compound & symmetry & method & interband ε2 (1 eV) \\
\hline
Ta$_3$SnTe$_6$ & P6$_3$/mcm & ML-r²SCAN & 4.78 \\
Pd5Rh6Pt & Immm & ML-r²SCAN & 54.8 \\
Zn$_2$Pd$_3$Sc$_3$ & Cmcm & ML-r²SCAN & 41.4 \\
Bi$_3$Sr$_7$N$_2$ & I4/mmm & ML-r2SCAN+rVV10 & 3.49 \\
TaB$_{19}$PdC$_3$ & Cmcm & ML-r²SCAN & 15.5 \\
La2NiPdAs2 & Fmm2 & ML-r²SCAN & 10.6 \\
MnAu6Ga2 & Amm2 & ML-r²SCAN & 53.5 \\
Bi$_2$Zn & C2/m & ML-r2SCAN+rVV10 & 52.9 \\
Zn$_4$Cu$_3$Rh$_2$ & P$\bar{3}$m1 & ML-r²SCAN & 32.4 \\
PaH & Fm$\bar{3}$m & ML-r²SCAN & 40.8 \\
In$_3$PtRh$_2$Ba$_3$ & P$\bar{6}$2m & ML-r²SCAN & 29.5 \\
ZnRh$_4$La$_2$Si$_3$ & P$\bar{4}$m2 & ML-r²SCAN & 34.0 \\
Co$_{22}$ZnMn$_{21}$Si$_{14}$Ge & P3m1 & ML-r²SCAN & 21.5 \\
SnIr$_4$Mg$_3$ & I4/mmm & ML-r²SCAN & 7.8 \\
BiCaRa & P4/nmm & ML-r2SCAN+rVV10 & 4.56 \\
LuB5Co2 & Immm & ML-r²SCAN & 30.3 \\
Mg3FeAl3Si2 & P-62m & ML-r²SCAN & 21.3 \\
Sn$_6$S$_2$Te$_3$Se & C2/m & ML-r2SCAN+rVV10 & 21.9 \\
RhY$_4$Te$_2$S & P2/m & ML-r2SCAN+rVV10 & 9.9 \\
V$_2$Zr$_2$O & Fd$\bar{3}$m & ML-r²SCAN & 36.6 \\
Ca44Al9Cu7Ag14Rh3 & Cm & ML-r²SCAN & 34.2 \\
RhRu$_4$Ag$_3$Sc & Pmmm & ML-r²SCAN & 63 \\
Ni$_3$Pa$_2$B$_2$ & Cmmm & ML-r²SCAN & 41.2 \\
Pd$_4$BaB$_4$ & P4$_2$/nmc & ML-r²SCAN & 26.2 \\